| crystal | symmetry | case | method | remark | result |
|---|---|---|---|---|---|
| MgNiSiO4 | Pnma | (211) surface | ML-r2SCAN | - | ionization potential 5.95 eV |
| CaPu6Ag3Pt8Au4 | Cm | (11-1) surface | ML-r2SCAN | - | surface energy 1.13 J/m² |
| N solute in Al at 850 K | - | - | ML-r2SCAN | - | free energy of segregation to grain boundaries -0.32 eV |
| YCuNi | P-6m2, No. 187 | - | ML-r2SCAN | - | bulk modulus 98 GPa |
| amorphous Ti<sub>0.44</sub>Zr<sub>0.39</sub>Ta<sub>0.17</sub>O<sub>2.085</sub> | - | - | ML-r2SCAN with HSE06's shift | a learned potential made the glass; this method failed a lab check | estimated Tauc gap 4.26 eV |
| C20H30Se | C2 | - | ML-r2SCAN+rVV10 | - | energy of formation -0.07 eV per atom |
| ordered MgGe<sub>0.5</sub>Si<sub>0.5</sub>N<sub>2</sub> | Pmn2<sub>1</sub>, No. 31 | interstitial As atom | an ML model of the study of a defect (r2SCAN, against HSE06's band edges, with one trapped carrier's self-interaction removed) | further charges may be stable | defect's formation energy in mid-gap, under the growth that favours it 6.90 eV |
| Ni<sub>2</sub>Ta<sub>5</sub>O<sub>9</sub> (001) surface | P4/mmm, No. 123 | - | ML-r2SCAN | - | surface energy 1.15 J/m² |